amorphous Te14Sb4Si82 by ML-r2SCAN+rVV10 (remark: a learned potential made the glass) → density 3.54 g/cm³
W-Ge-In-Si glass (31 at.% Ge, 15 at.% In and 15 at.% Si, balance W) by ML-r2SCAN+rVV10 (remark: a learned potential made the glass) → density 10.85 g/cm³
amorphous Si73Bi13Mg14 oxide by ML-r2SCAN+rVV10 (remark: a learned potential made the glass) → density 3.24 g/cm³
silicon lanthanum oxide glass (La/(Si+La) = 0.31) by ML-r2SCAN+rVV10 (remark: a learned potential made the glass) → density 3.76 g/cm³
As-Te-Si-S glass (29 at.% Te, 11 at.% Si and 5 at.% S, balance As) by ML-r2SCAN+rVV10 (remark: a learned potential made the glass) → density 4.68 g/cm³
tellurium boron hafnium oxide glass (B/(Te+B+Hf) = 0.24, Hf/(Te+B+Hf) = 0.15) by ML-r2SCAN+rVV10 (remark: a learned potential made the glass) → density 5.46 g/cm³
amorphous B48Mo31W13Si8 by ML-r²SCAN (remark: a learned potential made the glass) → density 9.19 g/cm³
niobium aluminum lanthanum oxide glass (Al/(Nb+Al+La) = 0.27, La/(Nb+Al+La) = 0.11) by ML-r2SCAN+rVV10 (remark: a learned potential made the glass) → density 4.45 g/cm³
Al-In-O glass (cation ratio Al:In = 91:9) by ML-r2SCAN+rVV10 (remark: a learned potential made the glass) → density 3.60 g/cm³
amorphous W91N9 oxide by ML-r2SCAN+rVV10 (remark: a learned potential made the glass) → density 5.32 g/cm³
barium tantalum oxide glass (Ta/(Ba+Ta) = 0.4) by ML-r2SCAN+rVV10 (remark: a learned potential made the glass) → density 6.34 g/cm³
glassy W-B-Fe (27 at.% B and 22 at.% Fe, balance W) by ML-r²SCAN (remark: a learned potential made the glass) → density 14.67 g/cm³
amorphous W94Mg6 oxide by ML-r2SCAN+rVV10 (remark: a learned potential made the glass) → density 5.34 g/cm³
amorphous Ni49Mg45P6 by ML-r²SCAN (remark: a learned potential made the glass) → density 4.68 g/cm³
amorphous Hf47Y41Ti12 oxide by ML-r2SCAN+rVV10 (remark: a learned potential made the glass) → density 7.16 g/cm³
glassy Fe-B-C (26 at.% B and 9 at.% C, balance Fe) by ML-r²SCAN (remark: a learned potential made the glass) → density 7.05 g/cm³